Machine-learning estimates, not calculations

Within ML-estimated r2SCAN, Mo migration by the vacancy mechanism in SiC (space group P63mc) (4H, on C's site, paired with a vacancy of C, charge -1) is found to have a migration barrier of 4.16 eV.
Within ML-predicted HSE06, a complex of an interstitial Na atom and Al incorporated on the Hf sublattice (Na(i)–Al(Hf)) in m-HfO2 (remark: shallow levels aren't counted) is found to have a (+/0) charge transition level above the VBM of 0.62 eV.